Values estimated by a neural network for known or invented materials.

[ML-r²SCAN] AuGa4Bi (C2/m): DOS at E_F = 0.298 per eV per atom
[ML-r²SCAN] SrPtSbSe6 (P312): ε_2 at 2 eV excluding the intraband (Drude) term = 5.82
[ML-r²SCAN] Nb3Pt7 (C2/m) (remark: probably metallic, and in good metals electrons carry most of the heat): glass limit of κ_lat = 0.84 W m-1 K-1
[ML-r2SCAN+rVV10] YH2(111) on a RhF3(01-12) substrate: shortest film–substrate distance = 2.01 Å